Rough figures, taken from calculations and perturbed at random.

The table lists the approximate r²SCAN migration energy for two-dimensional diffusion in the (0 0 1) plane for interstitial Zr diffusion in wurtzite aluminum nitride (doubly positive) as 2.18 eV.
The value we adopt for the approximate r²SCAN E_m along [0 1 0] of interstitial P diffusion in θ-alumina (net charge +5) (remark: r2SCAN's barrier changed by +0.41 eV from the smaller supercell to the larger, so it may not be converged in the cell's size; In r2SCAN a form with the displaced host atom further from the guest, or the host further rearranged, lies up to 0.6 eV below the lowest compact form) is about 2.8 eV.
The approximate HSE number for the migration barrier for 3D percolation of V_Si-mediated As_Si diffusion in 3C-silicon carbide (net charge 0, unpaired electrons: 1) is about 4.43 eV.
System: V_Ta-mediated Mn_Ta diffusion in WC-type tantalum nitride; functional: approximate r²SCAN; migration energy for two-dimensional diffusion in the (0 0 1) plane: 2.77 eV.
Next is Sn migration by the interstitial mechanism in SiC (P63mc, 4H, charge 0) (remark: r2SCAN's barrier changed by +0.55 eV from the smaller supercell to the larger, so it may not be converged in the cell's size), where approximate HSE puts the migration energy for two-dimensional diffusion in the (0 0 1) plane at 2.8 eV.
Note that the approximate HSE E_m along [0 0 1] for interstitial Hf diffusion in β-silicon nitride (doubly positive, unpaired electrons: 2) is 0.26 eV.
Note on interstitial Co diffusion in β-gallium oxide (triply positive) (remark: r2SCAN's barrier changed by -0.31 eV from the smaller supercell to the larger, so it may not be converged in the cell's size; At the highest saddle the closed shell isn't the lowest electronic state; If the spin changes on the way, to 4 unpaired electrons, the barrier in r2SCAN in the smaller cell could be as low as 1.05 eV; In r2SCAN, in the smaller cell, this record's own spin lies at only 0.96 eV at the highest saddle of the path with 4 unpaired electrons; If the spin changes on the way, to 2 unpaired electrons, the barrier in r2SCAN could be as low as 0.83 eV; If the spin changes on the way, to 2 unpaired electrons, the barrier in HSE06 could be as low as 0.78 eV; In r2SCAN, in the smaller cell, this record's own spin lies at only 0.80 eV at the highest saddle of the path with 2 unpaired electrons): E_m along [0 1 0] with approximate r²SCAN is 1.83 eV.
The approximate r²SCAN data give the migration energy for two-dimensional diffusion in the (1 0 0) plane for interstitial H diffusion in monoclinic zirconia (singly positive) as 0.39 eV.
